Calculated results with some random noise added

approximate HSE gives Va(Zn)–Na(Zn) in wurtzite zinc monoxide [P6₃mc, No. 186] (remark: a level of Na_Zn may be missing) a pairing energy (positive means attraction) for Na(Zn)⁻ + Va(Zn)²⁻ → (Na(Zn)–Va(Zn))³⁻ of -0.49 eV.